Surrogate-model predictions

Compound; Theory; Remark; Result
YH2(111)/In(110) interface; surrogate r2SCAN+rVV10; -; work of separation per unit area 1.36 J m-2
MgS(100)/hexagonal CdSe(11-20) interface; surrogate r2SCAN+rVV10; -; work of separation per unit area 0.34 J m-2
TiSi2(021) [Cmcm]/Nb3Te(110) interface; surrogate r2SCAN+rVV10; -; work of separation per unit area 4.4 J m-2
hexagonal NbN(10-11)/CoGe2(201) interface; surrogate r2SCAN+rVV10; -; work of separation per unit area 3.42 J m-2
ZrIr3(111)/RuAl(111) interface; surrogate r2SCAN+rVV10; -; work of separation per unit area 4.55 J m-2
NiGe(101)/HfTe2(0001) interface; surrogate r2SCAN+rVV10; -; work of separation per unit area 0.9 J m-2
V(110)/HfSiO4(100); surrogate r2SCAN+rVV10; this method failed a lab check: a work of adhesion's change between two substrates; interface separation energy 1.68 J m-2
Pd4S(100)/ScAl3(111) interface; surrogate r2SCAN+rVV10; -; work of separation per unit area 4.3 J m-2
Pm-3m TiTc(100) on P6/mmm YB2(10-11); surrogate r2SCAN+rVV10; -; work of separation per unit area 4.36 J m-2
Ni3Si(111)/Cs2HgO2(101) interface; surrogate r2SCAN+rVV10; this method failed a lab check: work of separation; work of separation per unit area 0.44 J m-2
P6/mmm ScB2(11-20) on I4/m Ti5Se4(110); surrogate r2SCAN+rVV10; -; work of separation per unit area 1.77 J m-2
CuTe(001)/CoGa(110) interface; surrogate r2SCAN+rVV10; -; work of separation per unit area 1.12 J m-2
Pt2Ge(10-11)/SiO2(100) [P41212] interface; surrogate r2SCAN+rVV10; this method failed a lab check: work of separation; work of separation per unit area 1.99 J m-2
Rh(111)/Si-terminated V3Si(111); surrogate r2SCAN+rVV10; this method has passed no lab check, and failed one on pairs that react; interface separation energy 5.05 J m-2
LaOS(201)/LaOBr(001) interface; surrogate r2SCAN+rVV10; -; work of separation per unit area 0.36 J m-2
Ag(110)/Au(110) interface; surrogate r2SCAN+rVV10; -; work of separation per unit area 2.9 J m-2